| crystal | symmetry | system | theory | result |
|---|---|---|---|---|
| tetragonal CoW$_{6}$Ti$_{3}$ | P4/mmm | single W ↔ Co site swap, charge: 0 | ML-r2SCAN | antisite pair formation energy (nearby sites) 0.29 eV |
| Ni3Ge on AlP(110) | - | - | ML-r2SCAN | areal energy density of the interface 0.99 J m⁻² |